# Machine-learning estimates for known or invented materials

Calculations on Ca3Al2P4 [Pnnm] (at 300 K) with ML-r2SCAN meta-GGA yield a monoisotopic lattice thermal conductivity of 5 W/m·K. Calculations on Al<sub>0.0625</sub>Ga<sub>0.9375</sub>As<sub>0.5</sub>P<sub>0.5</sub>/GaP (substrate: Al<sub>0.5</sub>Ga<sub>0.5</sub>P(001)) with ML-HSE06 + SOC (remark: this method failed a lab check) yield a conduction band offset ΔE<sub>c</sub> (positive if lower in Al<sub>0.0625</sub>Ga<sub>0.9375</sub>As<sub>0.5</sub>P<sub>0.5</sub>) of 0.0 eV.